Machine-learning estimates, not calculations

Task: estimate the surrogate HSE06 result for the nearest-neighbour configuration of C at a site normally held by O and an extra Co atom between lattice sites in corundum (Al2O3) (remark: shallow levels aren't counted).
Answer: 0/-1 charge-state transition energy above the VBM 5.18 eV

Q: What does estimated HSE06 give for Mg on Si's site next to Sc on Si's site in low quartz (SiO2) (remark: shallow levels aren't counted)?
A: The -2/-3 ionization level above the VBM is 4.8 eV.